# Surrogate-model predictions for materials that may not exist (not first-principles results)

ML-DFT-r2SCAN run on Fe4C2O9 [P-1] finished: formation energy = -1.51 eV atom⁻¹
ML-DFT-r2SCAN run on ZnS3O9 [Cc] finished: conduction-band effective mass = 7.7 m_e
ML-DFT-r2SCAN run on CdNi/a-Al2O3 stack, interfacial oxygen 7 nm⁻² (remark: a learned potential made the glass; this method failed a lab check) finished: WF_eff = 5.24 eV
ML-DFT-r2SCAN run on Ir2PtO6 [C2/m] finished: formation energy = -0.73 eV atom⁻¹
ML-r2SCAN+rVV10 with HSE06 band edges run on neodymium monotelluride (100) on InGaO3(0001) (remark: this method failed a lab check; 4f levels left out) finished: electron barrier height = -0.50 eV
ML-DFT-PBEsol run on Mg28Fe3Co7GeP7 [R3m] finished: compression modulus = 73 GPa
ML-DFT-r2SCAN run on Y3B6Os2RuRh3 [P2/m] finished: compression modulus = 216 GPa
ML-DFT-r2SCAN run on hafnium dinitrate oxide (0 1 1) [Immm], from the bulk band edges finished: E_vac − E_VBM = 8.82 eV
ML-RPBE run on Ba2Ni7 [R-3m], (0001) surface finished: adsorption energy of atomic oxygen at the GGA-RPBE level = -0.61 eV
ML-r2SCAN+rVV10 run on barium oxide (100)/indium fluoride (10-14), lattice match 2 (remark: this method failed a lab check) finished: ideal work of separation = 1.02 J/m^2
ML-r2SCAN+rVV10 run on two-layer ThNCl (remark: this method failed a lab check) finished: W_sep = 0.422 J/m^2
ML-DFT-r2SCAN run on manganese in hexagonal close-packed cobalt at 450 K finished: ΔG_seg at grain boundaries = -0.23 eV
ML-r2SCAN+rVV10 with HSE06 band edges run on film of tetragonal barium titanate (110) on calcium oxide (100) finished: band offset VBM(BaTiO3) − VBM(CaO) = -1.14 eV
ML-DFT-HSE06 run on ZnZr2TeO8 [Cmmm], point defect Sb(Te) (remark: further charges may be stable) finished: (0/-) charge transition level above the VBM = 0.49 eV
ML-r2SCAN+rVV10 with HSE06 band edges run on R-3m RbTmO2(0001) on P42/mnm MgSb2O6(100) (remark: 4f levels left out) finished: band offset VBM(RbTmO2) − VBM(MgSb2O6) = 2.69 eV
ML-r2SCAN+rVV10 run on amorphous Sb63S18Te19 (remark: a learned potential made the glass) finished: mass per unit volume = 5.59 g/cm3